Estimates, from a fitted model

For each compound: ML-estimated thermal conductivity [W/(cm K)]; ML-estimated shear modulus [GPa]; ML-estimated volume modulus [GPa]
Ni0.25Pd0.75 is 0.8 59 190
As1 Be1 P1 Sn1 is 0.11 46.4 73
Bi1 Mg1 Tm1 is 0.042 31.1 54
CaH4S0.9Mo0.1O6 is 0.015 15.7 38
LiRhS2 is 0.047 42.4 77
K0.992Gd0.03Lu1.096Te0.15S1.85 is 0.023 30.2 49
Hf1 In2 S5 is 0.014 29.5 64
Na1 Sm1 Te2 is 0.016 18.2 30
Na2ZnGeSe4 is 0.009 13.1 29
As3InSr3 is 0.012 26.0 43
Nb2SnSe6 is 0.016 22.7 46
ZnSnP1.59As0.41 is 0.037 38.1 69
FeBi2O4 is 0.019 25.7 55
Co1 P2 Sn1 is 0.17 67 110
Ga2 Rh1 is 0.22 66 140
GaI3O12 is 0.040 28.7 41